Approximate values from a learned model (not calculations).

Calculations on Zn2V2Te5 in P1 with ML-r2SCAN+rVV10 yield an E_form of -0.47 eV per atom. With ML-r²SCAN, we obtain for LaGa3O6 in P63/mmc an E_form of -2.42 eV per atom.